Machine-learning estimates, not calculations

{"formula": "YAg (100) on an YPt₃ (100) substrate", "xc": "ML-predicted r2SCAN+rVV10", "work of separation [J/m²]": 4.73}
{"formula": "Cu₃VSe₄ (110) on a LaInO₃ (100) substrate", "xc": "ML-predicted r2SCAN+rVV10", "work of separation [J/m²]": 0.93}